Machine-learning estimates, not calculations

Formula	Symmetry	System	Theory	Remark	Result
monoclinic HfO2	P21/c	nearest-neighbor pair of Ti substituting for Hf and a B atom occupying a Hf site	ML-HSE06	shallow levels aren't counted	depth of the -1/-2 level below the CBM 1.72 eV
wurtzite GaN	-	nearest-neighbor pair of a Na interstitial and a Ge atom occupying a Ga site	ML-estimated HSE06	-	binding energy (attraction positive) for Ge_Ga(+1) + Na_i(+1) → Ge_Ga–Na_i(+2) -0.47 eV
monoclinic ZrO2	-	sodium atom at an interstitial site next to a nickel interstitial	ML-estimated HSE06	-	binding energy (positive if they attract) (Na_i(+1) + Ni_i(0) → Na_i–Ni_i(+1)) 0.22 eV
h-BN	-	1NN complex of Ca occupying one B site with an interstitial F atom	ML-estimated HSE06	-	equilibrium binding energy at mid-gap 1.17 eV
wurtzite AlN	-	single Ni interstitial and an extra N atom between lattice sites side by side	ML-predicted HSE06	shallow levels aren't counted	E(0/-1) − E_VBM 3.13 eV
4H-SiC	-	O_C-Sc_Si complex	estimated HSE06	-	neutral complex dissociation energy 3.86 eV
silicon	-	single Mn interstitial next to Sn substituting for Si	ML-estimated HSE06	-	binding energy (positive if they attract) (Sn_Si(0) + Mn_i(+2) → Sn_Si–Mn_i(+2)) 0.1 eV
α-quartz SiO2	P3221	S substituting for O adjacent to F occupying one O site	ML-predicted HSE06	shallow levels aren't counted	thermodynamic +1/-1 level above the valence band 5.11 eV